One useful number: Y2ErCoPO4 has an ML-estimated fundamental band gap of 1.12 electronvolts.

One useful number: RbSmC₂Te₀.₆O₅.₄ has an ML-estimated fundamental band gap of 3.90 electronvolts.